Machine-learning estimates, not calculations

Crystal & Functional & Remark & Work of separation [J/m²] \\
\hline
BaZrN2 (001) deposited on Ba3SiO5 (112) & surrogate r2SCAN+rVV10 & - & 0.82 \\
TaP (001) deposited on Cu2ZnSnS4 (100) & surrogate r2SCAN+rVV10 & this method failed a lab check: work of separation & 2.6 \\
LuRh2 (100) deposited on ZrRh3 (100) & surrogate r2SCAN+rVV10 & - & 3.83 \\
HfW2 (100) deposited on Cs2S (100) & surrogate r2SCAN+rVV10 & this method failed a lab check: work of separation & 1.14 \\
Zr3Te (100) deposited on YB2 (11-20) & surrogate r2SCAN+rVV10 & - & 3.19 \\
SrCaGe (101) deposited on AlGaN2 (010) [wurtzite (10-10)] & surrogate r2SCAN+rVV10 & - & 1.95 \\
AuI (001) deposited on SrWO4 (001) & surrogate r2SCAN+rVV10 & - & 0.24 \\
Co2MnAl (111) deposited on NbAu2 (10-10) & surrogate r2SCAN+rVV10 & - & 4.69 \\
α-W (111) deposited on TiC (100) & surrogate r2SCAN+rVV10 & - & 3.38 \\
PtAl (111) deposited on Ag3Sn (100) & surrogate r2SCAN+rVV10 & - & 2.39 \\
TlBiS2 (10-14) deposited on SnO (001) & surrogate r2SCAN+rVV10 & - & 0.36 \\
BaAg5 (0001) deposited on KN3 (100) & surrogate r2SCAN+rVV10 & this method failed a lab check: work of separation & 0.61 \\
P-3m1 Ti2O(10-10) on I4/mcm CsN3(112) & surrogate r2SCAN+rVV10 & this method failed a lab check: work of separation & 1.46 \\
Sc(0001) on ZnTiO3(0001) (ilmenite structure) & surrogate r2SCAN+rVV10 & this method failed a lab check: a work of adhesion's change between two substrates & 3.6 \\
SrNbO3 (101) deposited on CaS (100) & surrogate r2SCAN+rVV10 & this method failed a lab check: work of separation & 1.69 \\
Sr3BiN (110) deposited on CdTe (110) & surrogate r2SCAN+rVV10 & - & 0.75 \\
P6/mmm ZrB2(10-11) on P21/c Co2Al9(001) & surrogate r2SCAN+rVV10 & - & 3.43 \\
Rh2P (110) deposited on TaN (10-10) (P-6m2) & surrogate r2SCAN+rVV10 & - & 2.11 \\
MoP2 (010) deposited on ScGe (001) & surrogate r2SCAN+rVV10 & - & 1.7 \\
SrO (100) deposited on hexagonal CdSe (11-20) & surrogate r2SCAN+rVV10 & - & 0.47 \\
LaOCl (001) deposited on PbBi2S4 (001) & surrogate r2SCAN+rVV10 & - & 0.31 \\
Pm-3m TbHg(111) on Im-3m Ta(110) & surrogate r2SCAN+rVV10 & - & 2.98 \\
CoGe2 (111) deposited on Sb2S3 (100) & surrogate r2SCAN+rVV10 & this method failed a lab check: work of separation & 0.59 \\
NbO (100) deposited on LaOF (101) & surrogate r2SCAN+rVV10 & this method failed a lab check: work of separation & 1.1 \\